Surrogate-model predictions

Formula; Method; Remark; Ideal work of separation [J m⁻²]
AgMg(110) on AlF3(10−10) (rhombohedral trifluoride structure); ML-estimated r²SCAN+rVV10; this method failed a lab check: a work of adhesion's change between two substrates; 1
cubic NbIr3(111)/cubic TbHg(111); ML-estimated r²SCAN+rVV10; -; 3.78
cubic Cu(110)/trigonal Ta2N(10-10); ML-estimated r²SCAN+rVV10; -; 3.28
cubic YbHg(110)/rhombohedral Sb2Te2Se(0001); ML-estimated r²SCAN+rVV10; this method failed a lab check: work of separation; 1.07
hexagonal Pm(0001)/cubic V3Sn(111); ML-estimated r²SCAN+rVV10; -; 3.22
hexagonal WC(11-20)/tetragonal Hf3Ge2(110); ML-estimated r²SCAN+rVV10; -; 4.82
tetragonal CuInSe2(101)/rhombohedral Ba2NF(01-12); ML-estimated r²SCAN+rVV10; -; 0.55
tetragonal TeO2(101)/orthorhombic BeSiN2(010); ML-estimated r²SCAN+rVV10; -; 2.14
rhombohedral PdCoO2(01-15)/orthorhombic NbB(010); ML-estimated r²SCAN+rVV10; -; 4.25
cubic Ta(100)/tetragonal NbTe4(110); ML-estimated r²SCAN+rVV10; -; 2.63
orthorhombic CaAg(010)/tetragonal SnO2(101); ML-estimated r²SCAN+rVV10; this method failed a lab check: work of separation; 2.93
Fm-3m Co(111) on Fddd TiGe2(010); ML-estimated r²SCAN+rVV10; -; 3.33
Pt3Sn(111) deposited on Ga-terminated Ti2GaC(0001) (211 MAX type); ML-estimated r²SCAN+rVV10; this method has passed no lab check, and failed one on pairs that react; 3.24
hexagonal AuSn(10-10)/hexagonal LaSeF(10-10); ML-estimated r²SCAN+rVV10; this method failed a lab check: work of separation; 0.38
orthorhombic Cu2SnTe3(101)/orthorhombic MoP2(021); ML-estimated r²SCAN+rVV10; -; 1.24
cubic Au(110)/orthorhombic CuSe2(010); ML-estimated r²SCAN+rVV10; -; 1.15
P63/mmc WSe2(0001) on P42/ncm AuBr(001); ML-estimated r²SCAN+rVV10; -; 0.24
monoclinic Pt3Si(110)/tetragonal MnIr(101); ML-estimated r²SCAN+rVV10; -; 4.18
tetragonal BaSrTi2O6(100) [perovskite (110)]/orthorhombic GdGaO3(001); ML-estimated r²SCAN+rVV10; -; 3.1
tetragonal Ni3P(100)/SiC(110) (F-43m); ML-estimated r²SCAN+rVV10; this method failed a lab check: work of separation; 3.15
orthorhombic SrSn(010)/rhombohedral CrCl3(0001); ML-estimated r²SCAN+rVV10; this method failed a lab check: work of separation; 0.42
Ni(001) deposited on Ta2C(01−12) (anti-CdI2 type); ML-estimated r²SCAN+rVV10; this method has passed no lab check, and failed one on pairs that react; 4.39
tetragonal W5Si3(110)/trigonal SiO2(01-11); ML-estimated r²SCAN+rVV10; this method failed a lab check: work of separation; 2.11
hexagonal Hf(0001)/cubic V3Ge(111); ML-estimated r²SCAN+rVV10; -; 4.2
tetragonal YSi2(001)/cubic BaMoO3(100); ML-estimated r²SCAN+rVV10; -; 2.43
orthorhombic Nb2B3(010)/tetragonal CdZnTe2(100) [zincblende (110)]; ML-estimated r²SCAN+rVV10; this method failed a lab check: work of separation; 1.91
cubic LaSn3(100)/cubic ZnS(100); ML-estimated r²SCAN+rVV10; this method failed a lab check: work of separation; 1.18
hexagonal ZrTe(10-10)/tetragonal SnO2(100); ML-estimated r²SCAN+rVV10; this method failed a lab check: work of separation; 0.33
P4132 Mo3Al2C(110) on P42/mnm RuIn3(101); ML-estimated r²SCAN+rVV10; this method failed a lab check: work of separation; 3.22
trigonal Ta2N(10-10)/orthorhombic YAlO3(001); ML-estimated r²SCAN+rVV10; this method failed a lab check: work of separation; 2.01
tetragonal Nb3Si2(110)/cubic VH2(110); ML-estimated r²SCAN+rVV10; -; 3.28
trigonal ZrTe2(0001)/cubic Si(111); ML-estimated r²SCAN+rVV10; this method failed a lab check: work of separation; 1.2